ML estimates for materials that may not exist.

| formula | space group | case | method | remark | result |
|---|---|---|---|---|---|
| Cu3B5O9 | Pmn21 | - | ML-evGW0 | - | predicted energy gap 3.69 eV |
| a-(SiO2)0.601(Al2O3)0.217(Bi2O3)0.119(La2O3)0.063 | - | - | ML-r2SCAN+rVV10 | a learned potential made the glass | formation energy E_f -2.88 eV atom⁻¹ |
| amorphous Al35Ni34Sc17Zr14 oxide | - | - | ML-r2SCAN with HSE06's shift | a learned potential made the glass; this method failed a lab check | predicted Tauc band gap 4.83 eV |
| CuGaSr2Ge4 | I-42m | - | ML-HSE06+D3 | - | predicted energy gap 0.00 eV |
| orthorhombic Rb2NaInBi2 | #72 | - | ML-r2SCAN+rVV10 | - | m_e* 0.111 m_0 |
| orthorhombic Ca3In2P4 | #58 | (110)-oriented surface | ML-r2SCAN | - | specific surface energy 0.77 J m⁻² |
| a-(SnO2)0.78(In2O3)0.134(Ga2O3)0.085 | - | - | ML-r2SCAN | a learned potential made the glass | zero-frequency dielectric constant 14.6 |
| orthorhombic HfTa3Co2 | #42 | - | ML-r2SCAN | - | ħω_p 2.83 eV |
| rhombohedral Hf2Al2Cu4SiO15 | #166 | - | ML-r2SCAN | - | predicted energy gap 0.73 eV |
| trigonal Ba2TiTa2MoO12 | #143 | - | ML-HSE06 | - | ε_s 17.9 |
| monoclinic MnV4Cd2SiTe8 | #8 | - | ML-r2SCAN+rVV10 | - | isotope-pure κ_ph at T = 300 K, averaged over directions (BTE, r2SCAN) 2.78 W/(m·K) |
| orthorhombic SrNiSn | #62 | (001)-oriented surface | ML-r2SCAN | - | specific surface energy 0.78 J m⁻² |